Estimates for ideal, clean interfaces

Calculations on AlB2-type YSi2(10-11) on top of ScGe(010) with surrogate r2SCAN+rVV10 yield a work of separation (WoS) of 1.7 J m-2.

With surrogate r2SCAN+rVV10, we obtain for P63/mmc Ho(10-11) on P63/mmc Tm(10-10) a work of separation (WoS) of 2.2 J m-2.

Calculations on a K(110) coating on TiO2(110) (rutile structure) with surrogate r2SCAN+rVV10 (remark: this method failed a lab check: a work of adhesion's change between two substrates) yield an interfacial cleavage energy of 1.3 J m-2.

With surrogate r2SCAN+rVV10, we obtain for La2O2S(0001) on top of TiS2(0001) a work of separation (WoS) of 0.4 J m-2.